Estimated by a model fitted to DFT

{"formula": "rhombohedral Ni3C(01-12) grown on tetragonal PtS(110)", "xc": "ML-r2SCAN+rVV10", "remark": "this method failed a lab check: work of separation", "work of separation W_sep [J m⁻²]": 2.8}
{"formula": "P6/mmm TaB2(0001) on Fm-3m Ac(100)", "xc": "ML-r2SCAN+rVV10", "work of separation W_sep [J m⁻²]": 3.1}
{"formula": "P3121 BaZnO2(01-12) on F-43m GaSb(100)", "xc": "ML-r2SCAN+rVV10", "work of separation W_sep [J m⁻²]": 1.2}
{"formula": "cubic Sc3InN(110) grown on tetragonal Sn(100)", "xc": "ML-r2SCAN+rVV10", "work of separation W_sep [J m⁻²]": 1.9}
{"formula": "orthorhombic CsCuO(100) grown on half-Heusler LiZnN(110)", "xc": "ML-r2SCAN+rVV10", "work of separation W_sep [J m⁻²]": 0.8}
{"formula": "β-Ta2N(10-10) grown on tetragonal SrCu2O2(100)", "xc": "ML-r2SCAN+rVV10", "remark": "this method failed a lab check: work of separation", "work of separation W_sep [J m⁻²]": 2.9}
{"formula": "Fm-3m Fe3Si(111) on Pm-3m NiAl(110)", "xc": "ML-r2SCAN+rVV10", "work of separation W_sep [J m⁻²]": 3}
{"formula": "cubic YSe(100) grown on tetragonal CuAlSe2(110)", "xc": "ML-r2SCAN+rVV10", "remark": "this method failed a lab check: work of separation", "work of separation W_sep [J m⁻²]": 0.8}
{"formula": "cubic LuRh2(111) grown on hexagonal Ru(10-10)", "xc": "ML-r2SCAN+rVV10", "work of separation W_sep [J m⁻²]": 4.5}
{"formula": "Cr(110) on SrVO3(110) (cubic perovskite structure)", "xc": "ML-r2SCAN+rVV10", "remark": "this method has passed no lab check, and failed one on pairs that react", "work of separation W_sep [J m⁻²]": 2.4}
{"formula": "face-centered cubic Ag(111) grown on hexagonal ZnS(0001)A", "xc": "ML-r2SCAN+rVV10", "remark": "this method failed a lab check: work of separation", "work of separation W_sep [J m⁻²]": 0.9}
{"formula": "Co(0001) on a C(001) (diamond type) substrate", "xc": "ML-r2SCAN+rVV10", "remark": "this method failed its lab check", "work of separation W_sep [J m⁻²]": 3.6}
{"formula": "Ga(010) on an In2O3(0001) (corundum type) substrate", "xc": "ML-r2SCAN+rVV10", "remark": "this method failed a lab check: a work of adhesion's change between two substrates", "work of separation W_sep [J m⁻²]": 1.7}
{"formula": "hexagonal Sc5Ge3(10-10) grown on tetragonal TiAl(110)", "xc": "ML-r2SCAN+rVV10", "work of separation W_sep [J m⁻²]": 2.6}
{"formula": "hexagonal ZnO(0001)B grown on trigonal Ag2BaS2(0001)", "xc": "ML-r2SCAN+rVV10", "work of separation W_sep [J m⁻²]": 1.2}
{"formula": "NaCl-type LaBi(100) grown on tetragonal Zr3GeO8(001)", "xc": "ML-r2SCAN+rVV10", "remark": "this method failed a lab check: work of separation", "work of separation W_sep [J m⁻²]": 1.3}
{"formula": "orthorhombic Bi2TeO6(110) grown on tetragonal ZnCN2(100)", "xc": "ML-r2SCAN+rVV10", "work of separation W_sep [J m⁻²]": 1.1}
{"formula": "cubic ScPt3(110) grown on orthorhombic ZnSb(100)", "xc": "ML-r2SCAN+rVV10", "remark": "this method failed a lab check: work of separation", "work of separation W_sep [J m⁻²]": 2.8}
{"formula": "Fm-3m Rh(110) on P6/mmm TaB2(0001)", "xc": "ML-r2SCAN+rVV10", "work of separation W_sep [J m⁻²]": 6.1}
{"formula": "Pbcn W2C(010) on Cmcm CaTi2O4(010)", "xc": "ML-r2SCAN+rVV10", "work of separation W_sep [J m⁻²]": 3.3}
{"formula": "fcc Co(100) grown on monoclinic Hf2Te(100)", "xc": "ML-r2SCAN+rVV10", "work of separation W_sep [J m⁻²]": 3}
{"formula": "Pm-3n Cr3Si(111) on R-3m As(0001)", "xc": "ML-r2SCAN+rVV10", "work of separation W_sep [J m⁻²]": 2.9}
{"formula": "cubic InP(100) grown on rhombohedral KYS2(10-14)", "xc": "ML-r2SCAN+rVV10", "work of separation W_sep [J m⁻²]": 0.8}
{"formula": "hexagonal MgB2(10-11) grown on monoclinic BaBiO3(010)", "xc": "ML-r2SCAN+rVV10", "remark": "this method failed a lab check: work of separation", "work of separation W_sep [J m⁻²]": 3.1}
{"formula": "tetragonal Mo2B(001) grown on fcc Pt(110)", "xc": "ML-r2SCAN+rVV10", "work of separation W_sep [J m⁻²]": 5.4}
{"formula": "cubic TmAu(110) grown on tetragonal Ba2Nb5O9(001)", "xc": "ML-r2SCAN+rVV10", "work of separation W_sep [J m⁻²]": 1.8}
{"formula": "P63/mmc V2AlC(10-10) on Pm-3m Sr3BiN(110)", "xc": "ML-r2SCAN+rVV10", "remark": "this method failed a lab check: work of separation", "work of separation W_sep [J m⁻²]": 1}
{"formula": "orthorhombic ScGe(001) grown on cubic SrMg(111)", "xc": "ML-r2SCAN+rVV10", "work of separation W_sep [J m⁻²]": 1.6}
{"formula": "P63/mmc WSe2(0001) on C2/m HgCdO2(010)", "xc": "ML-r2SCAN+rVV10", "work of separation W_sep [J m⁻²]": 0.4}
{"formula": "Na(110) on an Al2O3(11−20) (corundum type) substrate", "xc": "ML-r2SCAN+rVV10", "remark": "this method failed a lab check: a work of adhesion's change between two substrates", "work of separation W_sep [J m⁻²]": 0.9}
{"formula": "Ce(001) on a rock salt-type KBr(110) substrate", "xc": "ML-r2SCAN+rVV10", "remark": "this method failed a lab check: a work of adhesion's change between two substrates", "work of separation W_sep [J m⁻²]": 0.5}
{"formula": "fcc Pt(111) grown on cubic NaCl(110)", "xc": "ML-r2SCAN+rVV10", "remark": "this method failed a lab check: work of separation", "work of separation W_sep [J m⁻²]": 0.7}